Estimates for ideal, clean interfaces

We ran surrogate r²SCAN+rVV10 on a film of Pm3̄m HfRu (110) on Fm3̄m ZrB₁₂ (111) and found that its work of separation is 5.3 J m-2.
We ran surrogate r²SCAN+rVV10 on a film of C2/m Nb₂Se (001) on Fm3̄m Co₂MnSi (111) and found that its work of separation is 2.6 J m-2.